Task: estimate the ML-DFT-r2SCAN result for Mn1 Mo2 Ta3 (space group Cmmm, #65).
Answer: K0 227 GPa

Q: What does ML-r2SCAN+rVV10 with HSE06 band edges give for tetragonal thorium oxysulfide (001) covered by tetragonal rubidium tetrafluoroaluminate (100)?
A: The VBO (RbAlF4 relative to ThOS) is -3.9 eV.

Q: What does ML-r2SCAN with HSE06 band edges give for LaPd5 deposited on cadmium selenide (000-1) (remark: this method failed a lab check)?
A: The n-SBH is 0.0 eV.

Task: estimate the ML-DFT-r2SCAN result for an isolated Sc impurity in Al (aluminum).
Answer: heat of solution ΔH_sol from the pure element -1.2 eV

Q: What does ML-r2SCAN+rVV10 with HSE06 band edges give for a tetragonal Mo5Ge3(100)/monoclinic Bi2Se3O10(110) Schottky contact (remark: this method failed a lab check)?
A: The n-SBH is 1.5 eV.

Task: estimate the ML-DFT-HSE06 result for Mo at the vanadium position (Mo_V) in LaVO4 (lanthanum vanadate) (space group I41/a, #88) (remark: further charges may be stable).
Answer: ε(0/-) − Ev 4.6 eV

Task: estimate the ML-r2SCAN and r2SCAN+rVV10 result for Mn1 Te7 Y4 (space group Cm, #8).
Answer: εs 24

Task: estimate the ML-r2SCAN+rVV10 result for a two-layer ZrTiSe4 slab (remark: this method failed a lab check).
Answer: W_sep 0.31 J/m2

Task: estimate the ML-RPBE result for Ca1 Cd1 Sn1(21-31) (space group P-62m, #189).
Answer: energy of chlorine adsorption with the revised Perdew–Burke–Ernzerhof (RPBE) functional -2.1 eV

Q: What does ML-r2SCAN+rVV10 give for non-crystalline Si0.6La0.23Al0.17Ox (remark: a learned potential made the glass)?
A: The formation energy is -3.2 eV atom⁻¹.

Task: estimate the ML model of the study of adsorption in HSE06 (starting from r2SCAN's structures) result for Bi2 Np1 O8 Y1(111) (space group Cmce, #64).
Answer: sulfur adsorption energy calculated with the HSE06 hybrid functional 0.7 eV

Task: estimate the ML-RPBE result for the (110) surface of Ba2NiRuSi2 (space group P-4m2).
Answer: energy of hydrogen adsorption with the revised Perdew–Burke–Ernzerhof (RPBE) functional -0.5 eV